{"compound": "K6PuO6 (potassium plutonium oxide)", "space_group": "R-3", "method": "ML-r2SCAN+U shifted to the HSE06 gap", "estimated absorption onset relative to the band gap [eV]": 0.54}
{"compound": "K4AgF5", "space_group": "R-3m", "method": "ML-r2SCAN shifted to the HSE06 gap", "estimated absorption onset relative to the band gap [eV]": 1.19}
{"compound": "Fr2 O12 Si1 Te3", "space_group": "R-3m", "method": "ML-r2SCAN shifted to the HSE06 gap", "estimated absorption onset relative to the band gap [eV]": 0.77}
{"compound": "Mg4Nd2Cd3Se10", "space_group": "P2/c", "method": "ML-r2SCAN+rVV10 shifted to the HSE06 gap", "remark": "4f levels left out", "estimated absorption onset relative to the band gap [eV]": 0.44}
{"compound": "Br11 Hg1 Na2 Rb1 Sr1", "space_group": "I4mm", "method": "ML-r2SCAN+rVV10 shifted to the HSE06 gap", "estimated absorption onset relative to the band gap [eV]": 0.14}
{"compound": "CaY2Te4 (calcium yttrium telluride)", "space_group": "P2/m", "method": "ML-r2SCAN+rVV10 shifted to the HSE06 gap", "estimated absorption onset relative to the band gap [eV]": 1.16}
{"compound": "Tl2SnHfSe4 (thallium tin hafnium selenide)", "space_group": "C2/c", "method": "ML-r2SCAN+rVV10 shifted to the HSE06 gap", "estimated absorption onset relative to the band gap [eV]": 0.96}
{"compound": "Na4NiPuO6 (sodium nickel plutonium oxide)", "space_group": "C2", "method": "ML-r2SCAN+U shifted to the HSE06 gap", "estimated absorption onset relative to the band gap [eV]": 0.09}
{"compound": "O5 Sb8 Te15 Zn4", "space_group": "P2_12_12_1", "method": "ML-r2SCAN shifted to the HSE06 gap", "estimated absorption onset relative to the band gap [eV]": 0.22}
{"compound": "Hf1 Ir4 Mn1 Ra1 S11", "space_group": "P3m1", "method": "ML-r2SCAN shifted to the HSE06 gap", "estimated absorption onset relative to the band gap [eV]": 0.14}
{"compound": "Mg1 O14 Se4 V3", "space_group": "C2", "method": "ML-r2SCAN+U shifted to the HSE06 gap", "estimated absorption onset relative to the band gap [eV]": 0.09}
{"compound": "Ti2TcO6 (titanium technetium oxide)", "space_group": "P-1", "method": "ML-r2SCAN shifted to the HSE06 gap", "estimated absorption onset relative to the band gap [eV]": 0.18}
{"compound": "Bi6TiO8(TaO4)2", "space_group": "C2", "method": "ML-r2SCAN shifted to the HSE06 gap", "estimated absorption onset relative to the band gap [eV]": 0.49}
{"compound": "TlLiPb2Cl6 (thallium lithium lead chloride)", "space_group": "Pmm2", "method": "ML-r2SCAN shifted to the HSE06 gap+SOC", "estimated absorption onset relative to the band gap [eV]": 0.15}
{"compound": "H6 K2 P1 Rb1", "space_group": "Fm-3m", "method": "ML-r2SCAN shifted to the HSE06 gap", "estimated absorption onset relative to the band gap [eV]": 0.10}
{"compound": "Ba2CaTeO6", "space_group": "Fm-3m", "method": "ML-r2SCAN shifted to the HSE06 gap", "estimated absorption onset relative to the band gap [eV]": 0.74}
{"compound": "NaFrPuF6 (sodium francium plutonium fluoride)", "space_group": "P-1", "method": "ML-r2SCAN shifted to the HSE06 gap", "estimated absorption onset relative to the band gap [eV]": 1.28}
{"compound": "B2 Cs2 Hf1 O6", "space_group": "R-3m", "method": "ML-r2SCAN shifted to the HSE06 gap", "estimated absorption onset relative to the band gap [eV]": 0.91}
{"compound": "Ag2 As4 Ba4 Mn2 O17", "space_group": "P1", "method": "ML-r2SCAN+U shifted to the HSE06 gap", "estimated absorption onset relative to the band gap [eV]": 0.20}
{"compound": "BaAlF5 (barium aluminum fluoride)", "space_group": "P6_422", "method": "ML-r2SCAN shifted to the HSE06 gap", "estimated absorption onset relative to the band gap [eV]": 0.33}
{"compound": "Cs1 Fr2 Se2 Ta1 Te2", "space_group": "Fmm2", "method": "ML-r2SCAN+rVV10 shifted to the HSE06 gap", "estimated absorption onset relative to the band gap [eV]": 0.08}
{"compound": "C11H10Cl2N2CdO", "space_group": "P-1", "method": "ML-r2SCAN+rVV10 shifted to the HSE06 gap", "estimated absorption onset relative to the band gap [eV]": 0.10}
{"compound": "La2 O8 Sn1 Te1", "space_group": "P2_1/c", "method": "ML-r2SCAN shifted to the HSE06 gap", "estimated absorption onset relative to the band gap [eV]": 0.42}
{"compound": "ThW6S8 (thorium tungsten sulfide)", "space_group": "R-3", "method": "ML-r2SCAN shifted to the HSE06 gap", "estimated absorption onset relative to the band gap [eV]": 0.24}